Learned estimates of DFT results for known or invented materials

* Y32Ge9As3C4Se12 [Pm]: ML-r2SCAN plasma energy 1.84 eV
* orthorhombic Nb2Mn4Si5 [Ibam, #72]: ML-r2SCAN plasma energy 1.73 eV
* rhombohedral La6Pd14Pt2Au7 [R-3m, #166]: ML-r2SCAN+rVV10 plasma energy 2.58 eV
* rhombohedral Pt3CuAg2 [R-3m, #166]: ML-r2SCAN plasma energy 6.21 eV
* EuHf12Zr33Al3Zn27 [Pm]: ML-r2SCAN plasma energy 1.75 eV
* Mn3S4 [Fd-3m]: ML-r2SCAN+rVV10, from the Fermi surface average Drude plasma frequency 2.02 eV
* tetragonal Sc12AgIn3 [P4/mmm, #123]: ML-r2SCAN plasma energy 2.16 eV
* tetragonal Zr2FeIr2CuAl2 [P-4m2, #115]: ML-r2SCAN plasma energy 3.36 eV
* Cu15Al4In [P4/mmm]: ML-r2SCAN plasma energy 8.16 eV
* monoclinic Cu3PtSi3 [C2/m, #12]: ML-r2SCAN plasma energy 4.83 eV
* tetragonal Al2Cr3IrS [P4/mmm, #123]: ML-r2SCAN plasma energy 2.45 eV
* hexagonal Ba2LaTi3H3O6 [P63/mmc, #194]: ML-r2SCAN plasma energy 1.63 eV